{"compound": "Ba3Al2Sb4", "space_group": "Pnma, No. 62", "method": "ML-hybrid DFT (HSE06)", "predicted electronic band gap [eV]": 1.1}